ML-r2SCAN+rVV10 predicts that amorphous Ge26Te65Se9 (remark: a learned potential made the glass) has a Young's modulus of 20 GPa.
ML-r2SCAN+rVV10 predicts that a-C0.47Si0.3N0.23 (3.194 g/cc) (remark: a learned potential made the glass) has a Young's modulus of 352 GPa.
ML-r2SCAN+rVV10 predicts that amorphous In30Ge30Ag24W16 oxide (remark: a learned potential made the glass) has a Young's modulus of 68 GPa.
ML-r2SCAN+rVV10 gives a-AlHfOxNy (Al:Hf = 95:5, O:N = 34:66) (remark: a learned potential made the glass) a Young's modulus of 210 GPa.